Machine-learning estimates, not calculations

Compound  Space group  System  Theory  Result
monoclinic ZrO2  P21/c  Ta occupying one Zr site next to the Na_Zr substitutional defect  ML-HSE06  energy gain upon Na_Zr(+1) + Ta_Zr(+1) → Na_Zr–Ta_Zr(+2) -0.03 eV
β-Si3N4  -  substitutional Hf on the Si site adjacent to a single Na atom replacing Si  ML-HSE06  binding energy (positive if they attract) (Fermi level at the valence band's top) 0.61 eV